Estimates, from a fitted model

# ML-estimated band gap [eV]; ML-estimated thermal conductivity λ [W/(m K)]; ML-estimated energy of formation [eV atom⁻¹]
Lu0.27Pr0.73VO4: 3.35 5.3 -3.14
La0.28Y0.72H3 (Fm-3m, no. 225): 2.31 3.96 -0.62
K0.8Na3.2PbI6: 2.92 0.344 -1.20
Rb0.08Cs0.92PbI3 (Pnma, no. 62): 1.87 0.238 -1.07
Pb0.92Ag0.08Se: 0.34 0.71 -0.48
Br2Gd2Sn: 0.58 1.39 -1.58
GaN0.9997C0.0003 (F-43m, no. 216): 3.26 185 -0.72
AsOsSe: 0.99 10.8 -0.36
Zn0.61Cd2.39P2: 0.82 2.33 -0.24
AlWN3: 2.48 12.9 -0.71
Ga2Li2S6Sn: 3.13 2.45 -1.00
MnHg0.1Zn0.9Te2: 1.90 2.40 -0.51
CK2O26S4Ta6: 3.96 2.19 -2.32
Ag2Mg3O12Te4: 3.84 1.19 -1.59
Ga2LuNaO5: 4.45 4.72 -2.68
Cd4In5RbS12: 2.34 1.51 -0.83
Sn0.6In0.4Bi2Te4: 0.25 0.57 -0.26
La0.9Lu0.1VO4: 3.41 4.38 -3.18
BiO6P2Tl (P21, no. 4): 3.39 1.30 -1.98
AsCa4OP: 1.78 1.97 -1.87
Ag3AlSe3: 1.65 0.294 -0.46
Cs3Bi0.99Sb1.01Cl9: 2.81 0.310 -1.59
Sn0.86Ge0.14S: 1.26 0.80 -0.48
BeGe3Rb2Se8: 2.27 0.78 -0.73
Ba13GeLi2S10Se6: 2.81 1.04 -2.12
Br2HgO6P4: 4.01 1.54 -1.53
Cl6InNbSb2Se4: 1.74 0.60 -0.86
AgAs0.02Sb0.98P2Se6: 1.68 1.13 -0.19
Cd2Cl7Rb3 (I4/mmm, no. 139): 4.82 0.95 -1.84
Be0.2Zn0.8O: 3.88 13.7 -2.06
CsLiSe: 3.23 1.00 -1.39
Cd6Nb6O22Zn: 3.64 1.36 -2.32